# ML estimates for materials that may not exist

Al2 Ga4 Ge2 O17 Sr4 (space group P21, no. 4) / ML-r²SCAN shifted to the HSE06 gap / Abbe value 52